Crystal; Functional; Remark; Result
amorphous Si57Al25Pr18 oxynitride with 24% N; ML-DFT (r2SCAN); a learned potential made the glass; estimated gap with tail states 3.45 eV
amorphous Sb92Sr8 oxide; ML-hybrid DFT (HSE06); a learned potential made the glass; estimated gap with tail states 3.46 eV
amorphous Ti53Ta33Er14 oxide; ML-DFT (r2SCAN); a learned potential made the glass; estimated gap with tail states 3.09 eV
amorphous SiO₂-MgO-Al₂O₃ (molar ratio 56.2:35.7:8.1); ML-hybrid DFT (HSE06); a learned potential made the glass; estimated gap with tail states 5.45 eV
amorphous Se₆₉Ge₂₀Si₆Ga₅; ML-r²SCAN+D3; a learned potential made the glass; estimated gap without tail states 1.73 eV
amorphous Sc₀.₅₁Si₀.₄₉O₀.₉₈N₀.₅₁; ML-DFT (r2SCAN); a learned potential made the glass; estimated gap with tail states 3.11 eV
amorphous Al55As45 oxynitride with 7% N; ML-DFT (r2SCAN); a learned potential made the glass; estimated gap with tail states 3.24 eV
amorphous SiO₂-Al₂O₃-Sc₂O₃-TiO₂ (molar ratio 70.6:10:7.6:11.8); ML-DFT (r2SCAN); a learned potential made the glass; estimated gap with tail states 3.37 eV